Rough figures, taken from calculations and perturbed at random.

If approximate r²SCAN with HSE06 band edges is used for a Ru/CdTe(110) Schottky contact (remark: this method failed a lab check: a barrier's change between two contacts on one III–V crystal; this method failed a lab check: a barrier's change between two nitrides or other such compounds on Si or Ge), the resulting electron barrier is about -0.1 eV.
In the case of a VIr/SiGe(110) Schottky contact (remark: this method failed its lab check), the electron barrier from approximate r²SCAN with HSE06 band edges is 0.89 eV.
Q: What is the approximate r²SCAN+rVV10 with HSE06 band edges electron barrier for ML PtS2 supported on Ta(100) (remark: the sheet didn't stay whole; this method failed a lab check: a barrier's change between two contacts, against spectra)? A: 1.58 eV.
Within the approximate r²SCAN+rVV10 with HSE06 band edges approximation, the electron barrier for a tetragonal MnIr(101) contact on zircon-type NbBO4(110) (remark: this method failed a lab check: a barrier's change between two metals on one substrate) takes the value 0.8 eV.
Note on a ZrZn2/6H-SiC(0001) Schottky contact (remark: this method failed its lab check): electron barrier with approximate r²SCAN with HSE06 band edges is about 1.05 eV.
For reference, the approximate r²SCAN+rVV10 with HSE06 band edges electron barrier for La(001) on YF3(010) (β-YF3 structure) is about 1.6 eV.
For the electron barrier for a TaIr3/CdZnTe2(110) Schottky contact (remark: this method failed its lab check), the approximate r²SCAN with HSE06 band edges value is about 0.73 eV.
Modelling a MoSi2/Si(110) Schottky contact, with interfacial Ag (remark: this method failed its lab check) with approximate r²SCAN with HSE06 band edges, one finds that the electron barrier is about 0.8 eV.
For reference, the approximate r²SCAN with hybrid band edges electron barrier for the Hf0.6Ga0.4O1.8–Si interface (remark: a learned potential made the glass; this method failed its lab check) is about 0.88 eV.
We consider a CuAl2/diamond(100) Schottky contact (remark: this method failed its lab check), for which the approximate r²SCAN with HSE06 band edges electron barrier is about 4.47 eV.
System: CuAu(101) deposited on PbF2(111); functional: approximate r²SCAN+rVV10 with HSE06 band edges; electron barrier: about 2.26 eV.
